Neural-network predictions for materials that may not exist (not calculations)

## double-layer PtNO3F
ML-r2SCAN+rVV10 results
remark: this method failed a lab check
ideal work of separation: 0.319 J m-2